{"formula": "ZrRu2RhB", "sg": "P4/mmm, tetragonal", "xc": "ML-r2SCAN", "unscreened plasma frequency [eV]": 4.08}